- c-BN(001)/Ti<sub>2</sub>Pd interface: ML-r²SCAN interfacial energy per unit area (γ<sub>int</sub>) 2.29 J/m²
- amorphous Ge37Bi15Ga14Te34: ML-r²SCAN (remark: a learned potential made the glass) ε<sub>s</sub> 26.9
- Sr3Ni2GaO9 (P-3m1): ML-r²SCAN+U unscreened plasma frequency 2.16 eV
- In<sub>0.5625</sub>Al<sub>0.1875</sub>Ga<sub>0.25</sub>As/In<sub>0.4375</sub>Ga<sub>0.5625</sub>As<sub>0.3125</sub>Sb<sub>0.6875</sub> heterostructure, pseudomorphic on In<sub>0.3125</sub>Ga<sub>0.6875</sub>P(110): ML-HSE06 with spin–orbit coupling (remark: this method failed a lab check) VBM of the first layer relative to the second layer -0.93 eV
- NbFeSb(110) (F-43m)/BaTiO<sub>3</sub>(100) (P4mm) interface: ML-r²SCAN+rVV10 with HSE06 band edges VBM of the film relative to the substrate 2.65 eV
- rhombohedral SrGaSn<sub>5</sub> intermetallic (R3m, #160), (01-18) surface plane: ML-r²SCAN work function 3.84 eV
- CdSe(000-1)/WIr<sub>3</sub> interface: ML-r²SCAN interfacial energy per unit area (γ<sub>int</sub>) 1.61 J/m²
- trigonal ZnSbPO<sub>6</sub> (P-31c, #163), (0001) surface plane, from the bulk band edges: ML-r²SCAN valence band maximum below the vacuum level 7.82 eV